| Compound | Theory | Remark | Work per unit area to separate the interface into two free surfaces [J/m²] |
|---|---|---|---|
| tetragonal FePt (001) deposited on scheelite-type HfGeO4 (001) | ML-r²SCAN+rVV10 | this method failed a lab check | 1.89 |
| P-421c Pd4S(001) on Fd-3m C(100) | ML-r²SCAN+rVV10 | this method failed a lab check | 4.16 |
| antifluorite Li2O (111) deposited on rhombohedral TlSbTe2 (10-14) | ML-r²SCAN+rVV10 | this method failed a lab check | 0.32 |
| scheelite CaWO4 (001) deposited on post-perovskite CaPtO3 (110) | ML-r²SCAN+rVV10 | this method failed a lab check | 1.46 |
| cubic AlP (110) deposited on cubic PtAl (100) | ML-r²SCAN+rVV10 | this method failed a lab check | 1.60 |
| tetragonal Hf3Si2 (100) deposited on cubic LaP (100) | ML-r²SCAN+rVV10 | this method failed a lab check | 2.03 |
| tetragonal YSi2 (001) deposited on rhombohedral CaSnF6 (11-20), coincidence cell 3 | ML-r²SCAN+rVV10 | this method failed a lab check | 0.67 |
| fcc Al (111) deposited on hexagonal AgCoO2 (0001) | ML-r²SCAN+rVV10 | this method failed a lab check | 2.48 |